Neural-network predictions for possibly hypothetical materials.

We ran ML-r2SCAN meta-GGA on K₂Ca₆Mg₁₂In₁₅ in P4̄m2 and found that its elastic constant (C33) is 60 GPa.